Within ML-HSE06 with spin-orbit coupling, trigonal Cs$_{3}$CaPb$_{2}$Br$_{9}$ (P-3c1, no. 165) is found to have a predicted electronic band gap of 3.3 eV.

the Ta$_{3}$IrS$_{8}$ bilayer was studied in ML-r²SCAN+rVV10 (remark: this method failed a lab check), where its W$_{sep}$ equals 0.34 J/m2.

CoSi$_{2}$ (111)/1L-MoTe$_{2}$ was studied in ML-r²SCAN+rVV10 with HSE06 band edges (remark: this method failed a lab check), where its Φ$_{Bn}$ equals 1.1 eV.

SrPt3Ag2 (Pbam) was studied in ML-DFT (r2SCAN), where its formation energy equals -0.4 eV/atom.

triclinic MgNb$_{4}$Cr$_{6}$Mo$_{2}$W$_{2}$O$_{28}$ (P-1, no. 2) was studied in ML-r²SCAN+U+rVV10 and HSE06, where its static dielectric constant ε$_{0}$ equals 21.

the P$_{0.6}$Nb$_{0.4}$O$_{2.5}$/GaN interface was studied in ML-r²SCAN with hybrid band edges (remark: a learned potential made the glass; this method failed a lab check), where its CBO (P$_{0.6}$Nb$_{0.4}$O$_{2.5}$ − GaN) equals 1.7 eV.

Within ML-r²SCAN+D4, orthorhombic AlInSbTe$_{2}$As (P222$_{1}$, no. 17) is found to have a bulk modulus of 28 GPa.

monoclinic Au$_{2}$CrS$_{6}$ (C2/m, no. 12) was studied in ML-r²SCAN+rVV10, where its CBM effective mass equals 0.9 mₑ.